Estimates for ideal, clean interfaces

Formula	Functional	Work of separation per unit area [J/m^2]
P42/mnm V8N(100) on Pm-3m NbO(110)	ML-r2SCAN+rVV10	3.3